* Ir₄SnSe₈ (iridium tin selenide) (F4̄3m, no. 216): ML-r²SCAN Debye temperature 213 K
* Ca3ErN3 (P63/m): ML-r2SCAN shifted to the HSE06 gap refractive index at 589 nm (across c) 2.80
* post-perovskite PtCaO₃: ML-r2SCAN shifted to the HSE06 gap refractive index at long wavelengths 2.40
* V3B2 on O-terminated diamond(110): ML-r2SCAN with HSE06 band edges (remark: this method failed a lab check) hole barrier 2.16 eV